# Machine-learning estimates (not first-principles results)

Q: What does ML-r²SCAN give for a neutral O vacancy defect (Vac_O) in ordered CuIn0.4Al0.6O2 (C2/m, No. 12) (O-rich chemical potentials)?
A: The E_f is 4.58 eV.

Task: estimate the ML-r²SCAN result for a neutral Si vacancy defect (Vac_Si) in MgGa3Si4 (P21/m, No. 11) (Si-rich chemical potentials).
Answer: E_f 1.04 eV

Q: What does ML-r²SCAN give for a neutral N vacancy defect (Vac_N) in C12H25NO13 (P1, No. 1) (N-rich chemical potentials)?
A: The E_f is 2.50 eV.

Task: estimate the ML-r2SCAN+U result for a neutral Mn vacancy defect (Va_Mn) in BaMnV2O8 (C2/m, No. 12) (Mn-rich chemical potentials).
Answer: E_f 10.79 eV

Task: estimate the ML-r²SCAN result for a neutral C vacancy in GaB2C (Pbam) (C-rich).
Answer: E_f 2.60 eV

Q: What does ML-r²SCAN give for a neutral Te vacancy defect (Vac_Te) in La5Sn2Te2 (Cmce, No. 64) (Te-rich chemical potentials)?
A: The E_f is 4.50 eV.

Task: estimate the ML-r2SCAN+rVV10 result for a neutral S vacancy defect (Vac_S) in Li4Sc3PuS8 (R-3m, No. 166) (S-rich chemical potentials).
Answer: E_f 4.45 eV

Task: estimate the ML-r²SCAN result for a neutral Te vacancy defect (Vac_Te) in BaAg2Te2 (Pnma, No. 62) (Te-rich chemical potentials).
Answer: E_f 2.07 eV

Task: estimate the ML-r2SCAN+rVV10 result for a neutral Se vacancy defect (Vac_Se) in Se6GaSb3 (P21/m, No. 11) (Se-rich chemical potentials).
Answer: E_f 1.32 eV

Task: estimate the ML-r²SCAN result for a neutral N vacancy defect (Vac_N) in RbB4CN3 (C2/c, No. 15) (N-rich chemical potentials).
Answer: E_f 7.19 eV

Q: What does ML-r²SCAN give for a neutral Rh vacancy in MnRhPdGa (P21/m) (Rh-rich)?
A: The E_f is 1.47 eV.

Task: estimate the ML-r²SCAN result for a neutral Zn vacancy defect (Vac_Zn) in Zn2PN3 (Cmc21, No. 36) (Zn-rich chemical potentials).
Answer: E_f 4.70 eV

Q: What does ML-r²SCAN give for a neutral Ho vacancy defect (Vac_Ho) in HoRu4Sn6 (P4/nmm, No. 129) (Ho-rich chemical potentials)?
A: The E_f is 3.48 eV.

Q: What does ML-r²SCAN give for a neutral O vacancy defect (Vac_O) in strontium pyrotantalate (Sr2Ta2O7) (Fd-3m, No. 227) (O-rich chemical potentials)?
A: The E_f is 6.13 eV.

Task: estimate the ML-r2SCAN+rVV10 result for a neutral Mn vacancy defect (Vac_Mn) in manganese monoxide (MnO) (Pbcm, No. 57) (Mn-rich chemical potentials).
Answer: E_f 2.59 eV

Task: estimate the ML-r²SCAN result for a neutral N vacancy defect (Vac_N) in Sr3P3N7 (P2/c, No. 13) (N-rich chemical potentials).
Answer: E_f 3.49 eV

Task: estimate the ML-r²SCAN result for a neutral Sb vacancy defect (Va_Sb) in V4InSb2 (Cmcm, No. 63) (Sb-rich chemical potentials).
Answer: E_f 3.08 eV

Task: estimate the ML-r²SCAN result for a neutral O vacancy defect (Vac_O) in gadolinium oxyorthosilicate (Gd2SiO5) (C2/c, No. 15) (O-rich chemical potentials).
Answer: E_f 6.02 eV

Task: estimate the ML-r²SCAN result for a neutral K vacancy defect (Va_K) in K2CuVSe4 (Fddd, No. 70) (K-rich chemical potentials).
Answer: E_f 3.52 eV

Task: estimate the ML-GGA-PBEsol result for a neutral O vacancy defect (Vac_O) in Hf24SiO47 (P1, No. 1) (O-rich chemical potentials).
Answer: E_f 5.53 eV

Q: What does ML-r²SCAN give for a neutral Ru vacancy in SrRuMg3 (Cmcm) (Ru-rich)?
A: The E_f is 0.65 eV.

Task: estimate the ML-r²SCAN result for a neutral B vacancy defect (Vac_B) in Hf2Co6B (P4/mmm, No. 123) (B-rich chemical potentials).
Answer: E_f 1.45 eV

Task: estimate the ML-r²SCAN result for a neutral Ti vacancy defect (Vac_Ti) in Ti19Al17Sn25 (I-4m2, No. 119) (Ti-rich chemical potentials).
Answer: E_f 0.81 eV

Task: estimate the ML-r²SCAN result for a neutral O vacancy in Ca2Sc6O11 (Pnnm) (O-rich).
Answer: E_f 6.65 eV